# ML estimates for possibly hypothetical materials (not simulated directly)

interface between Yb and AlN (0001) by ML-r2SCAN => interface energy 1.25 J/m²
Im-3m Na(110) on C2/c Nb2O5(100) by ML-r2SCAN+rVV10 with HSE06 band edges (remark: this method failed a lab check) => electron barrier 0.18 eV
a-Al0.54Ba0.22Si0.16Ca0.08O1.43 by ML-r2SCAN with HSE06's shift (remark: a learned potential made the glass; this method failed a lab check) => estimated Tauc gap 5.73 eV
La5Zn2Ge7 (C2/m) by ML-r2SCAN => plasma frequency 2.14 eV
a-La0.15Ge0.34Sb0.14Te0.37 by ML-r2SCAN (remark: a learned potential made the glass) => static dielectric constant 32.3
Ba5Sr10Sb9F3(0 0 1) surface (I4/mcm, #140), from the bulk band edges by ML-HSE06 => ionization energy 3.08 eV
Ba5Sb4 (Cmce), O on Sb's site by ML-HSE06 (remark: further charges may be stable) => transition level above valence band (+1/0) 0.36 eV
hafnium selenide (HfSe) (Fm-3m, #225), migration of the Se interstitial, path: the easiest by ML-r2SCAN on a learned potential's paths => migration barrier 0.45 eV